Estimated by a model fitted to DFT

According to surrogate r2SCAN+rVV10, Co$_{2}$MnSi (110) on top of GaAs (110) (remark: this method failed a lab check: work of separation) has an ideal work of separation (W$_{sep}$) of 2.2 J/m2.
According to surrogate r2SCAN+rVV10, Ni$_{3}$Se$_{2}$ (10$\bar{1}$1) on top of PtSn (10$\bar{1}$1) has an ideal work of separation (W$_{sep}$) of 1.6 J/m2.
According to surrogate r2SCAN+rVV10, Ru$_{2}$B$_{3}$ (10$\bar{1}$2) on top of Ir (110) has an ideal work of separation (W$_{sep}$) of 4.6 J/m2.
At the surrogate r2SCAN+rVV10 level, Zr$_{3}$GeO$_{8}$ (101) on top of CuBr (110) shows an ideal work of separation (W$_{sep}$) of 0.9 J/m2.
At the surrogate r2SCAN+rVV10 level, PtCoO$_{2}$ (0001) on top of Cu$_{2}$SnTe$_{3}$ (121) shows an ideal work of separation (W$_{sep}$) of 3.4 J/m2.
At the surrogate r2SCAN+rVV10 level, Fm-3m Na2O(110) on F-43m ZnSe(110) shows an ideal work of separation (W$_{sep}$) of 1.3 J/m2.
According to surrogate r2SCAN+rVV10, Fm-3m YH2(111) on P21/m HfTe3(001) has an ideal work of separation (W$_{sep}$) of 1.2 J/m2.
According to surrogate r2SCAN+rVV10, Im-3 CoSb3(110) on F-43m BP(110) has an ideal work of separation (W$_{sep}$) of 1.8 J/m2.